At the ML-DFT-r2SCAN level, KLu4TlF14 [No. 33] shows a valence-band Fröhlich constant of 18.
At the ML-DFT-r2SCAN level, paradamite (Zn2(AsO4)(OH)) shows a minimum lattice contribution to the thermal conductivity of 1.1 W/(m·K).
According to ML-DFT-r2SCAN, Mn8Be4Al6C3N3 [P21/m] has a Poisson's ratio ν of 0.18.
At the ML-r2SCAN, of the electrons alone, at long wavelengths level, RbNbO3 [No. 99] shows an optical index n of 2.0.
At the ML-r2SCAN+U level, CuMnVO4 [No. 62] shows a phonon contribution to the Helmholtz free energy (T = 1000 K) of -259 meV atom⁻¹.
According to ML-DFT-r2SCAN, SrPdZn [P-62m] has a reflectance at 633 nm of 65 %.
According to ML-DFT-r2SCAN, Y4As2PS [No. 10] has a small-sphere absorption in water over the 400–700 nm range of 10 μm²/μm³.
According to ML-r2SCAN+rVV10, NdY3F6 [Cmcm] has a cohesive energy E_c of 5.8 eV/atom.
At the ML-HSE06+D3 level, Ag2VSe2 [No. 122] shows a ρ_calc of 6.6 g/cc.
At the ML-r2SCAN+rVV10 level, C22H36N4O8 [No. 2] shows an energy offset between the first and second valence bands of 0.04 eV.
According to ML-r2SCAN+U, Zn2Mn3O8 [C2/m] has a ΔE to next VB (same spin) of 0.11 eV.
At the ML-DFT-r2SCAN level, InNb3O9 [No. 14] shows an estimated minimum vertical gap between the valence and conduction bands of 3.2 eV.